Calculated results with some random noise added

ZB GaAs, Zn_Ga–Si_Ga complex by approximate HSE -> binding energy (positive if they attract) (between neutral defects) 2.29 eV
monoclinic Ga2O3, Zn_Ga–Li_Ga complex by approximate HSE -> binding energy (positive if they attract) (Li_Ga(-1) + Zn_Ga(-1) → Li_Ga–Zn_Ga(-2)) -0.2 eV
InGaZnO4 (P2/m), V_Zn–Al_Ga complex, ordered alloy phase by approximate HSE (remark: the host may rearrange around Al_Ga–v_Zn(+1); a lower state of Al_Ga–v_Zn(+1) may be missing; Al_Ga–v_Zn can rearrange into a lower defect; the host may rearrange around v_Zn(+1); a lower state of v_Zn(+1) may be missing) -> binding energy (positive if they attract) (Fermi level at the valence band's top) -0.02 eV
cubic In2O3, Mg_In–Al_In complex by approximate HSE -> binding energy (positive if they attract) (Fermi level at the conduction band's bottom) -0.23 eV
wurtzite GaN (P63mc), Mn on Ga's site next to a vacancy of Ga by approximate HSE -> binding energy (positive if they attract) (Mn_Ga(0) + v_Ga(-1) → Mn_Ga–v_Ga(-1)) 0.84 eV
zinc-blende InP (F-43m), Zn on In's site next to a vacancy of P by approximate HSE -> binding energy (positive if they attract) (Fermi level at the conduction band's bottom) -0.01 eV
monoclinic HfO2 (P21/c), Mg on Hf's site next to Ta on Hf's site by approximate HSE (remark: the host may rearrange around Mg_Hf–Ta_Hf(+1)) -> binding energy (positive if they attract) (Mg_Hf(0) + Ta_Hf(+1) → Mg_Hf–Ta_Hf(+1)) 0.54 eV
monoclinic ZrO2 (P2_1/c), Ge_Zr–F_O complex by approximate HSE -> binding energy (positive if they attract) (Fermi level at the conduction band's bottom) 0.44 eV
4H-SiC, F_i–V_Si complex by approximate HSE (remark: v_Si–F_i can rearrange into a lower defect; v_Si can rearrange into a lower defect) -> binding energy (positive if they attract) (v_Si(-1) + F_i(-1) → v_Si–F_i(-2)) 2.1 eV
α-BeO, H_i–B_Be complex by approximate HSE -> binding energy (positive if they attract) (B_Be(+1) + H_i(+1) → B_Be–H_i(+2)) -0.23 eV
2H-MoS2, W_Mo–C_S complex by approximate HSE -> binding energy (positive if they attract) (C_S(-1) + W_Mo(0) → C_S–W_Mo(-1)) 0.39 eV
CuAu-I ordered In0.5Ga0.5As (P-4m2), V_In–S_As complex, ordered alloy phase by approximate HSE (remark: v_In can rearrange into a lower defect) -> binding energy (positive if they attract) (S_As(+1) + v_In(-2) → S_As–v_In(-1)) 1.44 eV
rhombohedral LaAlO3 (R-3c), N on O's site next to interstitial H by approximate HSE -> binding energy (positive if they attract) (Fermi level at mid-gap) 1.43 eV
wurtzite ZnO (P63mc), Al on Zn's site next to N on O's site by approximate HSE -> binding energy (positive if they attract) (Fermi level at mid-gap) 0.51 eV
zircon-type HfSiO4, Y_Hf–Al_Si complex by approximate HSE -> binding energy (positive if they attract) (Fermi level at the conduction band's bottom) -0.56 eV
C (Fd-3m), Si on C's site next to a vacancy of C by approximate HSE -> binding energy (positive if they attract) (between neutral defects) 4.99 eV